Neural-network predictions for known or invented materials (not first-principles results):

compound  symmetry  case  method  remark  result
Y7Sc6Fe29P2N14  P3m1  -  ML-r2SCAN  -  electron-phonon resistivity at 300 K 113 uOhm cm
ScRh on AlGaN2(000-1)  -  -  ML-r2SCAN  -  interface energy 1.16 J/m^2
SrCo4As2I4O24  Cmcm  -  ML-HSE06, on the structure from r²SCAN+U  -  optical dielectric constant ε_∞ calculated with HSE06 3.65
ML GaTe supported on Pb(110)  -  -  ML-r²SCAN+rVV10 with HSE06 band edges  this method failed a lab check  E_c − E_F at the interface 0.43 eV
amorphous Hf0.5W0.31Ta0.19O2.405  -  -  ML-r²SCAN with HSE06's shift  a learned potential made the glass; this method failed a lab check  predicted Tauc-plot optical bandgap 4.21 eV
Sr3GaN3  P21/c  magnesium incorporated on the gallium sublattice, in the growth limit that most favours this defect  ML-r²SCAN with HSE06 band edges  further charges may be stable  E_form (E_F at midgap) 0.71 eV
Sc2In3Ir  R-3m  -  ML-r²SCAN, quasi-harmonic to first order  -  mean linear thermal expansion coefficient at 300 K from r2SCAN 13.0 10⁻⁶/K
Si4H18Cl2CuN10O2  P-1  -  ML-r²SCAN+rVV10  -  hole eff. mass 17.9 m_0
La2NiSb2Ir  I-43m  -  ML-PBEsol+SOC  -  electron-phonon resistivity at 300 K 134 uOhm cm
amorphous Hf0.9Al0.1Se1.95 on 4H-SiC  -  -  ML-r²SCAN with hybrid band edges  a learned potential made the glass; this method failed a lab check  ΔE_c (insulator relative to the semiconductor) 0.38 eV
LiMgScF6  P42nm  -  ML-r2SCAN  -  electron band mass 17.6 m_0
Pd4SnSb  Pnma  interstitial palladium diffusion, path: the easiest  ML-r²SCAN on a learned potential's paths  -  migration energy 0.41 eV
body-centered tetragonal In  -  Ge at infinite dilution  ML-r2SCAN  -  heat of solution ΔH_sol from the pure element 0.75 eV
AgCd2GaS4(100)/BaSnO3(100) interface  -  -  ML-r²SCAN+rVV10 with HSE06 band edges  -  barrier height for holes going from the film to the substrate 1.53 eV
amorphous In25Se60Te15  -  -  ML-r²SCAN+rVV10  a learned potential made the glass  modulus of elasticity in tension 25.2 GPa
La3RuAg3  Imm2  -  ML-r2SCAN  -  E_f -0.24 eV per atom
Cr5B4Ir5  I-43m  -  ML-r2SCAN  -  E_f -0.26 eV per atom
In0.1875Ga0.8125Sb/Al0.375Ga0.625As0.25Sb0.75 interface, coherently strained to (001)-oriented GaAs  -  -  ML-HSE06+SOC  this method failed a lab check  barrier height for holes going from the first layer to the second layer 0.48 eV
SrSn(AsO4)2(001) slab  C2/m  from the bulk band edges  ML-r2SCAN  -  ionisation energy 5.21 eV
Cr(110) on Ni2Si(210) (Co2Si structure)  -  -  ML-r²SCAN+rVV10  this method failed a lab check  reversible work per unit area to separate the interface into two free surfaces 4.24 J/m^2
Li2ZrTeO6(01-12) slab  R3  -  ML-r2SCAN  -  γ_surf 1.37 J/m^2
AsOBr  P21/c  -  ML-r²SCAN+rVV10  -  electron band mass 0.88 m_0
fingerite (Cu11V6O26)  -  (01-1) slab  ML-r2SCAN  -  γ_surf 0.68 J/m^2
PdAg2Au(210) slab  F-43m  -  ML-r2SCAN  -  γ_surf 1.21 J/m^2